Neural-network predictions for known or invented materials:

With ML-DFT-r2SCAN, we obtain for SrPd9Al2 (space group I41/amd) a plasma frequency of 3.41 eV.
With ML-DFT-r2SCAN, we obtain for Ba3Ti4Ga8Pt3 (space group Pnna) a plasma frequency of 1.80 eV.
With ML-DFT-r2SCAN, we obtain for Fe2RhPd8 (space group C2/m) a plasma frequency of 4.14 eV.
Calculations on Zr5Fe4Co (space group P4/mmm) with ML-DFT-r2SCAN yield a plasma frequency of 3.51 eV.
With ML-DFT-r2SCAN, we obtain for Sc2HfIr3Ge3 (space group Amm2) a plasma frequency of 3.97 eV.
With ML-DFT-r2SCAN, we obtain for Sb4ZnN2S (space group P-6m2) a plasma frequency of 4.55 eV.
With ML-DFT-r2SCAN, we obtain for CaPd2Ga (space group P4/mmm) a plasma frequency of 5.97 eV.
With ML-DFT-r2SCAN, we obtain for Zn4NiAu2 (space group R-3m) a plasma frequency of 6.53 eV.
Calculations on Sc3Mg3Pd2 (space group P-62m) with ML-DFT-r2SCAN yield a plasma frequency of 3.51 eV.
With ML-DFT-r2SCAN, we obtain for KNaMo2O6 (space group P4/mmm) a plasma frequency of 4.50 eV.
With ML-DFT-r2SCAN, we obtain for CaRuSi2 (space group P21/m) a plasma frequency of 3.71 eV.
Calculations on La6AuTe5 (space group C2/m) with ML-r2SCAN+rVV10 yield a plasma frequency of 1.89 eV.
With ML-DFT-r2SCAN, we obtain for LaZrSb (space group I4/mmm) a plasma frequency of 2.97 eV.
With ML-DFT-r2SCAN, we obtain for NdPtAl (space group Pnma) a plasma frequency of 3.15 eV.
With ML-DFT-r2SCAN, we obtain for TiRu2O7 (space group P-3m1) a plasma frequency of 1.35 eV.
Calculations on Ac2Mg3Al6Ni4Au24 (space group P-6m2) with ML-DFT-r2SCAN yield a plasma frequency of 4.02 eV.
With ML-DFT-r2SCAN, we obtain for Mg4Ir3Cu (space group I4/mmm) a plasma frequency of 5.71 eV.
Calculations on Ta6WN7 (space group P-6) with ML-DFT-r2SCAN yield a plasma frequency of 2.63 eV.
Calculations on Hf3Au2 (space group I4/mmm) with ML-DFT-r2SCAN yield a plasma frequency of 3.90 eV.
Calculations on Zr3Ti7Ni2 (space group R-3m) with ML-DFT-r2SCAN yield a plasma frequency of 2.24 eV.
With ML-DFT-r2SCAN, we obtain for Ta2CTe2 (space group R-3m) a plasma frequency of 3.12 eV.
Calculations on Pu3Pd4 (space group R-3) with ML-DFT-r2SCAN yield a plasma frequency of 2.05 eV.
Calculations on Ni5Ru3 (space group Pbam) with ML-DFT-r2SCAN yield a plasma frequency of 4.00 eV.
With ML-DFT-r2SCAN, we obtain for HfPd2Ag3 (space group P4/nmm) a plasma frequency of 4.11 eV.
Calculations on Ac3GaHg6AsPd3 (space group P-1) with ML-DFT-r2SCAN yield a plasma frequency of 3.04 eV.
Calculations on Ho2Mo3Ga4 (space group P21/c) with ML-DFT-r2SCAN yield a plasma frequency of 1.76 eV.
With ML-DFT-r2SCAN, we obtain for Y3AlGe24Rh16 (space group Pca21) a plasma frequency of 2.33 eV.
Calculations on La2CuAs2RhS2 (space group Fmm2) with ML-DFT-r2SCAN yield a plasma frequency of 2.61 eV.
With ML-DFT-r2SCAN, we obtain for ZrTi2Ta (space group P4/mmm) a plasma frequency of 3.73 eV.
Calculations on Rb3Ba3Li3Tm5S19 (space group P4mm) with ML-r2SCAN+rVV10 yield a plasma frequency of 2.61 eV.
With ML-DFT-r2SCAN, we obtain for Ca7Zn3Ge14Ir28Pd13 (space group P21) a plasma frequency of 1.95 eV.
Calculations on Mg7InSn2Ge3Rh2 (space group Immm) with ML-DFT-r2SCAN yield a plasma frequency of 4.05 eV.